Estimates, from a fitted model

# ML-estimated atomic volume Ω [Å³]; ML-estimated formation enthalpy [eV per atom]; ML-estimated thermal conductivity k [W/mK]; ML-estimated bulk modulus [GPa]; ML-estimated highest optical phonon frequency [cm⁻¹]
Ba2 Cu2 Ga1 O7 Y1: 13.81 -2.41 2.75 106 655
Co9 Ge2 Sm1: 12.93 -0.23 9.1 153 312
KMg2Mo2O10H3: 12.65 -2.08 2.10 42.8 1971
H6 I2 N2 Sr4 Zn1 [#63]: 19.27 -0.95 1.25 28.7 1955
As2 Fe2 N1 O11 Rb9: 19.74 -1.69 0.86 34.1 958
Ho3ZnGaSe7: 23.7 -1.59 0.90 62 267
calcium vanadium telluride CaV₁₃Te₁₈: 23.2 -0.59 1.71 57 264
Ag6 H15 N1 O6 S5: 12.33 -0.49 0.60 25.5 2639
BaNiSi4O10 [P21212]: 13.65 -2.97 2.26 81 1183
As4 H2 I1 N1 O2 S1: 19.18 -0.47 1.33 17.2 1846
Rb₀.₂Cs₁.₈NaYBr₆ [#225]: 36.6 -2.16 0.51 15.4 207
LiCaH₃C₂NF₄: 10.58 -1.80 1.55 30.8 2542
magnesium tungsten carbide MgWC₂: 11.01 -0.03 23.8 211 876
Nb2 P1 S10 Tl1: 24.2 -0.66 1.18 20.5 641
N1 Na2 O17 P4 Ti2: 12.89 -2.45 2.34 49.9 1347
Na2CuSb: 24.5 -0.33 1.72 28.0 231
Br2 H16 O6 Pt1 Se2: 11.82 -0.75 1.31 18.2 3012
iridium telluride IrTe₃: 24.8 -0.33 6.0 92 201
Pt1 Sb1 Sm1: 23.9 -1.29 2.59 114 158
scandium mercury telluride Sc₆HgTe₂: 23.0 -0.81 3.53 70 255
lithium rubidium vanadium oxide Li₀.₇Rb₀.₃VO₃: 14.00 -2.44 1.85 31.9 1010
Ag1 P2 Sc3 Se2: 20.6 -1.44 2.00 73 358
MnH12SO9: 8.99 -1.21 1.31 27.1 3293
Br6 Hg7 P8 Rb2: 27.2 -0.48 0.66 25.4 403
B1 Bi2 Br1 F4 Se2: 21.4 -1.63 0.75 26.6 895
Cu1 F5 Fe1 H4 O2 [#74]: 10.15 -1.72 2.25 41.9 2392
Ag2 Mn3 O10 Se3: 13.83 -1.25 1.14 66 791
SbH2O6: 11.30 -0.70 3.43 28.4 2462
Ni5Rh3C2O8F11: 11.06 -1.71 2.87 93 1245
intermetallic Ga₈Mo₃: 15.56 -0.19 3.94 135 292
sodium vanadium selenide NaVSe₂: 20.3 -1.07 2.15 55 290
lithium germanide Li₃Ge: 15.81 -0.36 15.4 31.4 429